Machine-learning estimates, not calculations

NbN(10-10) (P-6m2)/Bi4Si3O12(100) (I-43d) interface by estimated r²SCAN+rVV10 (remark: this method failed a lab check: work of separation) => work of separation W_sep 0.9 J m-2
Co(0001) (P63/mmc)/HfPdSn(100) (F-43m) interface by estimated r²SCAN+rVV10 (remark: this method failed a lab check: work of separation) => work of separation W_sep 3.4 J m-2
MoO2(101) (P42/mnm)/SnO2(100) (P42/mnm) interface by estimated r²SCAN+rVV10 (remark: this method failed a lab check: work of separation) => work of separation W_sep 2.4 J m-2
Pb(111)/thortveitite-type Y2Si2O7(111) interface by estimated r²SCAN+rVV10 (remark: this method failed a lab check: a work of adhesion's change between two substrates) => work of separation W_sep 0.5 J m-2
FeSe2(001) (Pnnm)/TlAgTe(101) (Pnma) interface by estimated r²SCAN+rVV10 => work of separation W_sep 0.8 J m-2
TbHg(100) (Pm-3m)/Cu3Sn(100) (Pmmn) interface by estimated r²SCAN+rVV10 => work of separation W_sep 2.5 J m-2
ScAl3(110) (Pm-3m)/CoGa(110) (Pm-3m) interface by estimated r²SCAN+rVV10 => work of separation W_sep 3.3 J m-2
Al(111) (Fm-3m)/TiTe2(0001) (P-3m1) interface by estimated r²SCAN+rVV10 => work of separation W_sep 0.6 J m-2